Estimated by a model fitted to DFT

ML-estimated r2SCAN run on InP, C interstitial in the +4 charge state, zinc-blende finished: hopping barrier for long-range diffusion = 1.68 eV